Learned estimates of DFT results for known or invented materials (not calculations)

[ML-HSE06] FeGa2TeO8 in No. 65: refractive index = 2.33
[ML-r2SCAN with HSE06 band edges] LiNiSbS3 in No. 19, vacancy on the nickel sublattice (V_Ni), in the growth that favours it most (remark: further charges may be stable): formation energy with Fermi level at valence band top (charge -1) = 2.25 eV